Estimated by a model fitted to DFT

Q: What does ML-estimated r²SCAN+rVV10 give for HoTl(100) [Pm$\bar{3}$m] grown on SrTl(100) [Pm$\bar{3}$m]?
A: The work of separation is 1.93 J m⁻².

Task: estimate the ML-estimated r²SCAN+rVV10 result for Nb$_5$B$_6$(010) [Cmmm] grown on BaAgP(10$\bar{1}$0) [P6$_3$/mmc] (remark: this method failed a lab check: work of separation).
Answer: work of separation 1.67 J m⁻²

Task: estimate the ML-estimated r²SCAN+rVV10 result for Rh$_2$P(100) [Fm$\bar{3}$m] grown on CuS(0001) [P6$_3$/mmc].
Answer: work of separation 2.61 J m⁻²

Task: estimate the ML-estimated r²SCAN+rVV10 result for NbRh$_3$(100) [Pm$\bar{3}$m] grown on K$_2$S$_3$(110) [Cmc2$_1$] (remark: this method failed a lab check: work of separation).
Answer: work of separation 1.85 J m⁻²

Q: What does ML-estimated r²SCAN+rVV10 give for Ti$_2$C(100) [Fd$\bar{3}$m] grown on KPrS$_2$(10$\bar{1}$4) [R$\bar{3}$m] (remark: this method failed a lab check: work of separation)?
A: The work of separation is 1.11 J m⁻².

Q: What does ML-estimated r²SCAN+rVV10 give for the Sr(001)/TaC(110) interface (remark: this method has passed no lab check, and failed one on pairs that react)?
A: The work of separation is 2.68 J m⁻².

Task: estimate the ML-estimated r²SCAN+rVV10 result for the Ga(010)/Ni$_2$Si(101) interface (remark: this method has passed no lab check, and failed one on pairs that react).
Answer: work of separation 2.66 J m⁻²

Q: What does ML-estimated r²SCAN+rVV10 give for Pnma Cr3C(011) on P63/mmc V2GaC(0001)?
A: The work of separation is 5.58 J m⁻².

Task: estimate the ML-estimated r²SCAN+rVV10 result for PtSb(10$\bar{1}$1) [P6$_3$/mmc] grown on SrCN$_2$(01$\bar{1}$2) [R$\bar{3}$m] (remark: this method failed a lab check: work of separation).
Answer: work of separation 0.71 J m⁻²

Q: What does ML-estimated r²SCAN+rVV10 give for Pnma CoB(210) on P42/nmc HfO2(001) (remark: this method failed a lab check: work of separation)?
A: The work of separation is 1.11 J m⁻².

Q: What does ML-estimated r²SCAN+rVV10 give for Ta$_2$N(10$\bar{1}$0) [P$\bar{3}$1m] grown on In(001) [I4/mmm]?
A: The work of separation is 2.32 J m⁻².

Q: What does ML-estimated r²SCAN+rVV10 give for ScPt$_3$(100) [Pm$\bar{3}$m] grown on ScPd$_3$(111) [Pm$\bar{3}$m]?
A: The work of separation is 3.51 J m⁻².

Task: estimate the ML-estimated r²SCAN+rVV10 result for TiSi$_2$(001) [Fddd] grown on LaH$_2$(111) [Fm$\bar{3}$m].
Answer: work of separation 1.93 J m⁻²

Q: What does ML-estimated r²SCAN+rVV10 give for Mg(0001) [P6$_3$/mmc] grown on Si(100) [Fd$\bar{3}$m] (remark: this method failed a lab check: work of separation)?
A: The work of separation is 1.86 J m⁻².

Q: What does ML-estimated r²SCAN+rVV10 give for Fm-3m RbF(100) on P42/nmc HfO2(100)?
A: The work of separation is 0.98 J m⁻².

Task: estimate the ML-estimated r²SCAN+rVV10 result for I4/mmm KrF2(112) on I4/mmm Ba3In2O6(001).
Answer: work of separation 0.54 J m⁻²

Task: estimate the ML-estimated r²SCAN+rVV10 result for RuAl(110) on Mo-ended Mo3Si(110) (A15 structure) (remark: this method has passed no lab check, and failed one on pairs that react).
Answer: work of separation 4.39 J m⁻²

Q: What does ML-estimated r²SCAN+rVV10 give for Cu(110) [Fm$\bar{3}$m] grown on Zr$_2$Se(110) [Pnnm]?
A: The work of separation is 3.16 J m⁻².

Task: estimate the ML-estimated r²SCAN+rVV10 result for Ni$_3$Si(111) [Pm$\bar{3}$m] grown on KPrO$_2$(10$\bar{1}$4) [R$\bar{3}$m] (remark: this method failed a lab check: work of separation).
Answer: work of separation 0.99 J m⁻²

Q: What does ML-estimated r²SCAN+rVV10 give for TiB$_2$(10$\bar{1}$2) [P6/mmm] grown on NiSb(10$\bar{1}$1) [P6$_3$/mmc]?
A: The work of separation is 3.59 J m⁻².

Q: What does ML-estimated r²SCAN+rVV10 give for SrS(100) [Fm$\bar{3}$m] grown on YPO$_4$(110) [I4$_1$/amd]?
A: The work of separation is 0.51 J m⁻².

Task: estimate the ML-estimated r²SCAN+rVV10 result for Ag$_3$Sn(001) [Pmmn] grown on NaInSe$_2$(01$\bar{1}$2) [R$\bar{3}$m] (remark: this method failed a lab check: work of separation).
Answer: work of separation 0.53 J m⁻²

Q: What does ML-estimated r²SCAN+rVV10 give for MnBi(10$\bar{1}$0) [P6$_3$/mmc] grown on CuI(100) [F$\bar{4}$3m] (remark: this method failed a lab check: work of separation)?
A: The work of separation is 0.86 J m⁻².

Q: What does ML-estimated r²SCAN+rVV10 give for TiSi$_2$(010) [Cmcm] grown on NaAlF$_4$(010) [Cmcm] (remark: this method failed a lab check: work of separation)?
A: The work of separation is 0.66 J m⁻².

Task: estimate the ML-estimated r²SCAN+rVV10 result for CoSi$_2$(110) [Fm$\bar{3}$m] grown on YFeO$_3$(100) [Pnma] (remark: this method failed a lab check: work of separation).
Answer: work of separation 2.21 J m⁻²

Task: estimate the ML-estimated r²SCAN+rVV10 result for Cmcm BaZnOS(110) on Pnma YCuS2(001).
Answer: work of separation 0.92 J m⁻²

Task: estimate the ML-estimated r²SCAN+rVV10 result for Pa-3 ZnSe2(100) on P42/mnm CoF2(110).
Answer: work of separation 0.61 J m⁻²

Q: What does ML-estimated r²SCAN+rVV10 give for Pm-3n Nb3Au(100) on Pnma Sr2Si(001) (remark: this method failed a lab check: work of separation)?
A: The work of separation is 1.97 J m⁻².

Q: What does ML-estimated r²SCAN+rVV10 give for TiO$_2$(101) [P4$_2$/mnm] grown on AlO$_2$H(100) [Pnma]?
A: The work of separation is 2.11 J m⁻².

Q: What does ML-estimated r²SCAN+rVV10 give for Li$_2$S(110) [Fm$\bar{3}$m] grown on Ba$_2$SnO$_4$(001) [I4/mmm]?
A: The work of separation is 0.65 J m⁻².

Q: What does ML-estimated r²SCAN+rVV10 give for Ti$_3$O(0001) [P$\bar{3}$1c] grown on CdCl$_2$(0001) [R$\bar{3}$m] (remark: this method failed a lab check: work of separation)?
A: The work of separation is 2.15 J m⁻².

Q: What does ML-estimated r²SCAN+rVV10 give for Ag$_2$SeO$_4$(011) [Fddd] grown on BeS(110) [F$\bar{4}$3m]?
A: The work of separation is 1.1 J m⁻².